These calculated values have been blurred a little, so none is exact

With approximate HSE06, we obtain for the Ga_Ge-Si_Ge pair in diamond-cubic Ge (space group Fd-3m) a binding energy (positive if they attract) (between neutral defects) of -0.35 eV.
Calculations on a nearest-neighbor pair of a Si_Al substitution and a N atom occupying an O site in rhombohedral LaAlO3 with approximate HSE06 yield a pair binding energy at total charge 0 of 0.3 eV.
With approximate HSE06, we obtain for a B atom occupying a Ga site next to interstitial H in zinc-blende GaAs a binding energy evaluated at mid-gap of 0.27 eV.
With approximate HSE06, we obtain for a complex of one P atom in place of a host N atom and the Be_i defect at nearest-neighbour separation in wurtzite GaN an energy released by the reaction P_N(0) + Be_i(+2) → P_N–Be_i(+2) of 0.27 eV.